Every entry in this file is a machine-learned estimate of what the listed functional would return, not a calculated or measured result. Some random noise has been added.

The estimated HSE06 result for the pair binding energy (energy of the isolated neutral defects minus that of the neutral pair) of a single vanadium interstitial with Sb substituting for O as its nearest neighbour in litharge-type SnO is 0.74 eV.
Modelling a single O vacancy next to the P-on-O substitution in α-Al2O3 with estimated HSE06, one finds that the binding energy (separated minus paired, all defects neutral) is 3.9 eV.
For the B vacancy in the first coordination shell of one N atom in an interstitial position in cubic BN, the neutral complex binding energy at the estimated HSE06 level of theory is 6.6 eV.
We report the estimated HSE06 pairing energy (isolated neutral defects minus neutral pair, positive if bound) for a defect pair in α-quartz SiO2 with vanadium occupying one Si site next to an extra Ag atom between lattice sites as 1.6 eV.
For reference, the estimated HSE06 defect-defect binding energy for a defect pair in monolayer WSe2 with the Mg_W substitutional defect next to one Pt atom adsorbed on the sheet (remark: all defects neutral) is 2.1 eV.
System: La at a site normally held by Ga next to a vacancy left by a missing Ga atom in GaAs (F-43m); functional: estimated HSE06; association energy (energy released on pairing, with all species neutral): 1.1 eV.
For the defect-defect binding energy of a single As atom replacing P in the first coordination shell of substitutional La on the In site in InP (F-43m) (remark: all defects neutral), estimated HSE06 yields 0.39 eV.
